Estimated by a model fitted to DFT

{"compound": "monoclinic Ag2SiS3(001) covered by tetragonal BaTe2(112)", "method": "ML-r2SCAN+rVV10", "work of separation [J/m²]": 0.55}
{"compound": "Cmce CoGe2(201) on P63/mmc AuSn(0001)", "method": "ML-r2SCAN+rVV10", "work of separation [J/m²]": 1.94}
{"compound": "tetragonal CdAs2(100) covered by tetragonal In(001)", "method": "ML-r2SCAN+rVV10", "remark": "this method failed a lab check: work of separation", "work of separation [J/m²]": 0.96}
{"compound": "hexagonal Ti2AlC(0001) covered by trigonal PdTe2(0001)", "method": "ML-r2SCAN+rVV10", "work of separation [J/m²]": 3.12}
{"compound": "hexagonal PbI2(0001) [4H polytype] covered by trigonal Ta2C(0001)", "method": "ML-r2SCAN+rVV10", "remark": "this method failed a lab check: work of separation", "work of separation [J/m²]": 0.77}
{"compound": "hexagonal YGa2(0001) covered by tetragonal CoPt(100)", "method": "ML-r2SCAN+rVV10", "work of separation [J/m²]": 4.21}
{"compound": "cubic LaRh2(111) covered by cubic Cu(111)", "method": "ML-r2SCAN+rVV10", "work of separation [J/m²]": 2.6}
{"compound": "cubic Cu(111) covered by tetragonal HfH2(112)", "method": "ML-r2SCAN+rVV10", "work of separation [J/m²]": 2.4}
{"compound": "R-3m LiCoO2(0001) on R-3m Bi2Te2Se(0001)", "method": "ML-r2SCAN+rVV10", "work of separation [J/m²]": 0.5}
{"compound": "hexagonal ZnO(11-20) covered by tetragonal FePd(001)", "method": "ML-r2SCAN+rVV10", "remark": "this method failed a lab check: work of separation", "work of separation [J/m²]": 2.64}
{"compound": "tetragonal Na4OI2(001) covered by tetragonal ZrSiO4(110)", "method": "ML-r2SCAN+rVV10", "work of separation [J/m²]": 0.37}
{"compound": "V(110)/B-terminated Ta2B(001) (CuAl2 type) interface", "method": "ML-r2SCAN+rVV10", "remark": "this method has passed no lab check, and failed one on pairs that react", "work of separation [J/m²]": 5.55}